Machine-learning estimates, not calculations

Crystal, Theory, Remark, Work of separation [J/m²]
Au (001)/Si-terminated caesium chloride-structured RuSi (111) interface, estimated r2SCAN+rVV10, "this method has passed no lab check, and failed one on pairs that react", 2.76